Surrogate-model predictions for known or invented materials:

[ML-r2SCAN with HSE06 band edges] interface between La2Sn5 and 4H-SiC(0001) (remark: this method failed a lab check): electron barrier = 1.29 eV
[ML-r2SCAN with HSE06 band edges] MoP on GaN(0001) (remark: this method failed a lab check): electron barrier = 0.99 eV
[ML-r2SCAN with HSE06 band edges] YSn3 on AlN(0001) (remark: this method failed a lab check): electron barrier = 2.41 eV
[ML-r2SCAN with HSE06 band edges] TiRh3 on GaAs(001) (remark: this method failed a lab check): electron barrier = 0.61 eV
[ML-r2SCAN with HSE06 band edges] interface between ScRh3 and gallium nitride (0001) (remark: this method failed a lab check): electron barrier = 1.45 eV
[ML-r2SCAN with HSE06 band edges] interface between BaGe6 and cadmium sulfide (0001) (remark: this method failed a lab check): electron barrier = -0.37 eV
[ML-r2SCAN with HSE06 band edges] interface between ScNi2Ga and silicon(111) (remark: this method failed a lab check): electron barrier = 0.29 eV
[ML-r2SCAN with HSE06 band edges] Sc5Si3 on Si(001), with segregated Mo (remark: this method failed a lab check): electron barrier = 0.19 eV
[ML-r2SCAN with HSE06 band edges] interface between TiZn3 and AlGaSb2(001) (remark: this method failed a lab check): electron barrier = 0.50 eV
[ML-r2SCAN with HSE06 band edges] interface between vanadium aluminum carbide and gallium antimonide (100) (remark: this method failed a lab check): electron barrier = 0.33 eV
[ML-r2SCAN with HSE06 band edges] interface between Ta2Se and silicon(110) (remark: this method failed a lab check): electron barrier = 0.39 eV
[ML-r2SCAN with HSE06 band edges] interface between ScPd and InGaP2(110) (remark: this method failed a lab check): electron barrier = 0.66 eV
[ML-r2SCAN with HSE06 band edges] interface between IrSn and AlGaN2(000-1) (remark: this method failed a lab check): electron barrier = 2.51 eV
[ML-r2SCAN with HSE06 band edges] interface between trivanadium silicide and c-BN(110) (remark: this method failed a lab check): electron barrier = 3.08 eV
[ML-r2SCAN with HSE06 band edges] interface between pentatungsten trisilicide and silicon(110), with segregated Pt (remark: this method failed a lab check): electron barrier = 0.71 eV
[ML-r2SCAN with HSE06 band edges] interface between YSn3 and In2AsP(001) (remark: this method failed a lab check): electron barrier = -0.34 eV
[ML-r2SCAN with HSE06 band edges] interface between HfNi2Si2 and CdZnTe2(001) (remark: this method failed a lab check): electron barrier = 0.88 eV
[ML-r2SCAN with HSE06 band edges] interface between indium and SiGe(110) (remark: this method failed a lab check): electron barrier = 0.88 eV
[ML-r2SCAN with HSE06 band edges] PtSi on AlP(110) (remark: this method failed a lab check): electron barrier = 0.91 eV
[ML-r2SCAN with HSE06 band edges] ZrIr2 on Si(111) (remark: this method failed a lab check): electron barrier = 0.53 eV
[ML-r2SCAN with HSE06 band edges] interface between TiFe and SiGe(100) (remark: this method failed a lab check): electron barrier = 0.52 eV
[ML-r2SCAN with HSE06 band edges] interface between PdIn and F-terminated diamond(111) (remark: this method failed a lab check): electron barrier = 0.73 eV
[ML-r2SCAN with HSE06 band edges] HfAl3 on GaAs(001) (remark: this method failed a lab check): electron barrier = 0.45 eV
[ML-r2SCAN with HSE06 band edges] interface between Ir2Si and CdZnTe2(110) (remark: this method failed a lab check): electron barrier = 0.59 eV
[ML-r2SCAN with HSE06 band edges] interface between ZrRu and aluminum arsenide (110) (remark: this method failed a lab check): electron barrier = 0.69 eV
[ML-r2SCAN with HSE06 band edges] interface between ScRh3 and InAlAs2(001) (remark: this method failed a lab check): electron barrier = 0.46 eV
[ML-r2SCAN with HSE06 band edges] interface between nitinol and c-BN(001) (remark: this method failed a lab check): electron barrier = 3.32 eV
[ML-r2SCAN with HSE06 band edges] interface between YCu2 and α-Ga2O3(0001) (remark: this method failed a lab check): electron barrier = 0.08 eV
[ML-r2SCAN with HSE06 band edges] Zr3Ir on O-terminated diamond(001) (remark: this method failed a lab check): electron barrier = 3.29 eV
[ML-r2SCAN with HSE06 band edges] interface between Hf5Ge3 and SiGe(100) (remark: this method failed a lab check): electron barrier = 0.55 eV
[ML-r2SCAN with HSE06 band edges] interface between yttrium diboride and c-BN(001) (remark: this method failed a lab check): electron barrier = 3.05 eV
[ML-r2SCAN with HSE06 band edges] interface between zirconium monosilicide and aluminum nitride (0001) (remark: this method failed a lab check): electron barrier = 2.51 eV